1. LiTlI₂ (space group I4/mcm, #140): ML-r²SCAN high-frequency dielectric constant ε_∞ (r2SCAN) 4.89
2. Ni₆ZrDy (space group P4/mmm, #123): ML-r²SCAN (remark: 4f levels left out) predicted energy band gap 0.00 eV
3. Pt₁₂Hf₄P (space group Im3̄m, #229): ML-r²SCAN E_form -0.98 eV/atom
4. CsC₄ (space group Immm, #71): ML-r2SCAN+rVV10, quasi-harmonic to first order mean linear thermal expansion coefficient at room temperature from r2SCAN 18.9 ppm/K
5. interface between V(110) and Ca-terminated orthorhombic perovskite-type CaTiO₃(010): ML-r2SCAN+rVV10 with HSE06 band edges n-type SBH 0.18 eV
6. AlCu₂W₄B (space group I4mm, #107): ML-r²SCAN shear modulus of elasticity 122 GPa
7. Al₃LaCaO₇ (space group Cmm2, #35): ML-r²SCAN shear modulus of elasticity 58 GPa
8. TiHf₃Te₈ (space group R3̄m, #166): ML-r2SCAN+rVV10 (remark: without LO-TO splitting) top zone-centre optical mode 219 1/cm
9. IrSi(101)/NiGe(101): ML-r2SCAN+rVV10 (remark: this method failed a lab check) work of separation W_sep 3.12 J/m2
10. CoSc₁₀HfC₅ (space group P6/mmm, #191): ML-r²SCAN E_form -0.44 eV/atom
11. Cu₄Bi₄S₉ (space group Pnma, #62): ML-r²SCAN high-frequency dielectric constant ε_∞ (r2SCAN) 13.7
12. SnNb₂O₆(001) surface (space group P1̄, #2): ML-r²SCAN ionization potential 5.87 eV
13. Cr₃Si(111) deposited on SrS₂(100): ML-r2SCAN+rVV10 with HSE06 band edges (remark: this method failed a lab check) n-type SBH 1.55 eV
14. Cd₂HgTe₂S(010) surface (space group Cmc2₁, #36): ML-r2SCAN+rVV10 γ_surf 0.32 J/m2
15. SnRbH₂ (space group P1, #1): ML-HSE predicted energy band gap 2.01 eV
16. C₆H₆N₁₀O₁₀ (space group P2₁/c, #14): ML-r2SCAN+rVV10 predicted energy band gap 2.69 eV
17. Ti3Co4Al (space group P4/mmm): ML-r²SCAN predicted energy band gap 0.00 eV
18. PrZrSbO6 (space group P-31c): ML-r²SCAN E_form -2.90 eV/atom
19. Ti2HfAl (space group Cmcm), (110) surface: ML-RPBE RPBE ΔE_ads(*N) -2.50 eV
20. PbHfO₃/BiYO₃ heterojunction on a (001) PbHfO₃ substrate: an ML model of a dielectric-dependent hybrid+SOC (remark: this method failed a lab check) ΔE_v (PbHfO₃ relative to BiYO₃) -0.25 eV
21. Sr2HgO2Br2 (space group C2/m): ML-r2SCAN+U predicted energy band gap 3.77 eV
22. TaC contact on diamond(111): ML-r2SCAN with HSE06 band edges (remark: this method failed a lab check) n-type SBH 4.46 eV
23. SrRbPO₄ (space group Pnma, #62): ML-r²SCAN optical permittivity ε_opt 2.67
24. NiGeO2 (space group C2/m): ML-r2SCAN+U shear modulus of elasticity 37.7 GPa